Machine-learning estimates (not simulated directly).

[ML-HSE06 hybrid DFT] Ca2CeSc8Sb11 (P4/mmm, tetragonal): estimated bandgap = 0.00 eV
[ML-HSE06+D3] B10F12 (I41/a, tetragonal): estimated bandgap = 4.83 eV
[ML-HSE06 hybrid DFT] C6H20N6O8Ge (P-1): estimated bandgap = 5.41 eV
[ML-G0W0 with spin-orbit coupling] BeGeSbTe (Cc, monoclinic): estimated bandgap = 0.85 eV